Estimated by a model fitted to DFT

α-quartz silicon(IV) oxide, (C_O + Fe_i) complex
functional: ML-HSE06 hybrid DFT
binding energy (positive = bound) for neutral pair from neutral constituents: 2.74 eV

monoclinic zirconium(IV) oxide, (C_O + Cl_i) complex
functional: estimated HSE06 hybrid DFT
binding energy (positive = bound) for neutral pair from neutral constituents: 1.63 eV

o-hafnium(IV) oxide (space group Pca21, No. 29), (N_O + Se_O) complex
functional: ML-estimated HSE06 hybrid DFT
binding energy (positive = bound) for N_O^{-} + Se_O^{2-} ⇌ (N_O–Se_O)^{3-}: 0 eV

GaP (gallium monophosphide), (F_P + O_P) complex
functional: ML-HSE06 hybrid DFT
binding energy (positive = bound) for F_P^{2+} + O_P^{+} ⇌ (F_P–O_P)^{3+}: -0.19 eV

ZnTe (zinc telluride), beryllium-for-zinc substitution neighboring interstitial vanadium
functional: ML-HSE06 hybrid DFT
binding energy (positive = bound) for Fermi level at the valence band maximum: 0.19 eV

A-type lanthanum sesquioxide, (Si_O + W_La) complex
functional: surrogate HSE06 hybrid DFT
binding energy (positive = bound) for Si_O^{6+} + W_La^{2+} ⇌ (Si_O–W_La)^{8+}: -0.69 eV

HfZrO4 (hafnium zirconate) (space group Pc, No. 7), (C_O + N_i) complex, long-range-ordered alloy
functional: ML-predicted HSE06 hybrid DFT
binding energy (positive = bound) for C_O^{2+} + N_i^{-} ⇌ (C_O–N_i)^{+}: 2.76 eV

GaN (gallium mononitride), (O_N + Ti_Ga) complex
functional: estimated HSE06 hybrid DFT
binding energy (positive = bound) for Fermi level at the valence band maximum: -0.59 eV

cuprite (red copper oxide), (Li_Cu + Cl_i) complex
functional: surrogate HSE06 hybrid DFT
binding energy (positive = bound) for neutral pair from neutral constituents: 0.52 eV

sapphire (aluminum(III) oxide), lithium-for-aluminum substitution neighboring interstitial vanadium
functional: ML-predicted HSE06 hybrid DFT
binding energy (positive = bound) for Li_Al^{-} + vanadium_i^{3+} ⇌ (Li_Al–vanadium_i)^{2+}: 2.6 eV

wurtzite ZnO (space group P63mc), N on O's site next to Sr on Zn's site
functional: ML-predicted HSE06 hybrid DFT
binding energy (positive = bound) for N_O^{3+} + Sr_Zn^{0} + h⁺ ⇌ (N_O–Sr_Zn)^{4+}: 0.37 eV

zinc-blende AlAs (space group F-43m), interstitial Fe next to interstitial Ni
functional: ML-estimated HSE06 hybrid DFT
binding energy (positive = bound) for Fermi level at the conduction band minimum: 0.29 eV